Estimates, from a fitted model

Columns: ML-estimated formation enthalpy [eV/atom]; ML-estimated atomic volume Ω [Å^3]; ML-estimated nanoindentation hardness [gigapascals]
BrGd3O4: -3.6, 17.48, 4.6
CuI2 (P-3m1): -0.22, 32.1, 0.77
CsCl4: -1.0, 32.3, 0.45
Sb2Se3O12: -1.1, 14.54, 3.4
La2Te3As4: -1.1, 26.8, 2.8
TaCaAs2: -1.0, 20.7, 5.5
EuKF3: -3.6, 18.97, 2.1
Mg3TeAl8O18: -3.2, 9.51, 14
GaY2I9: -1.3, 41.1, 1.0
Au2Si (P4/nmm): -0.04, 16.75, 3.1
Ti2Ce: -0.04, 22.6, 1.7
HfAl1.23Cd1.77: -0.26, 19.38, 3.5
Se0.97Te0.03: 0.02, 27.6, 0.60
MoNa3N3: -0.47, 15.25, 3.2
NbSeSn: -0.61, 20.9, 3.3
N0.95Ta0.05: 0.29, 16.96, 1.0
TlCeF4: -3.6, 17.48, 2.3
PtCoK4Br4Cl6: -1.4, 27.9, 0.9
GdK3O3: -2.3, 20.4, 1.9
SnNi2: -0.23, 13.53, 4.0
K2Au3C10N15: 0.32, 17.00, 1.6
Fe2Al3 (I4/mmm): -0.30, 12.96, 4.9
Cu2SiO4: -1.8, 10.56, 7.4
Li0.95Cs0.05BF4: -3.2, 12.87, 1.6
SeO4: -0.20, 16.18, 1.5
CrSrSe4: -1.0, 25.8, 2.0
Ho5As3: -1.4, 24.1, 3.9
ZnTeSe4: -0.26, 26.5, 1.5
Ni5V: -0.12, 11.20, 2.9
CuAl2Ag: -0.12, 15.44, 4.1
HfAg (Pm-3m): -0.13, 19.31, 2.1
BaCl6Si (R-3m): -2.1, 26.5, 1.1